ML-r2SCAN with hybrid band edges predicts that amorphous Si0.6Hf0.4Te2/1L-MoS2 (remark: a learned potential made the glass; this method failed a lab check) has an electron barrier of 1.36 eV.